Estimated by a model fitted to DFT

| crystal | space group | case | theory | remark | result |
|---|---|---|---|---|---|
| β-Ga₂O₃ | - | complex of a chlorine substitutional on oxygen and a copper substitutional on gallium (ClO–CuGa) | surrogate HSE06 | shallow levels aren't counted | (+2/+1) level relative to the valence band maximum 0.22 eV |
| monoclinic HfO2 | P21/c | I on O's site next to Zr on Hf's site | ML-HSE06 | - | binding energy of the complex (neutral pair from neutral constituents, > 0 is attractive) 0.38 eV |
| HfSiO4 | I41/amd | S on O's site next to Sn on Si's site | ML-estimated HSE06 | shallow levels aren't counted | (+2/0) level relative to the valence band maximum 1.83 eV |
| cuprite Cu₂O | - | complex of a silicon substitutional on copper and an oxygen vacancy (SiCu–VO) | ML-estimated HSE06 | shallow levels aren't counted | (0/−1) level relative to the valence band maximum 1.81 eV |
| rutile (TiO₂) | - | complex of a bromine substitutional on oxygen and a scandium substitutional on titanium (BrO–ScTi) | estimated HSE06 | shallow levels aren't counted | (+4/+2) level relative to the valence band maximum 0.39 eV |
| cubic AlAs | - | complex of a carbon substitutional on arsenic and a calcium substitutional on aluminum (CAs–CaAl) | estimated HSE06 | - | binding energy of the complex ((C_As–Ca_Al)[−2] formed from C_As[−1] + Ca_Al[−1], > 0 is attractive) -0.17 eV |
| diamond-cubic C | Fd-3m | diffusion of interstitial arsenic, +1 charge state | surrogate r²SCAN | - | migration barrier 4.57 eV |
| alpha-SnO | P4/nmm | Li on Sn's site next to Na on Sn's site | ML-predicted HSE06 | - | binding energy of the complex ((Li_Sn–Na_Sn)[−1] formed from Li_Sn[−1] + Na_Sn[−1] + h⁺, > 0 is attractive) 0.14 eV |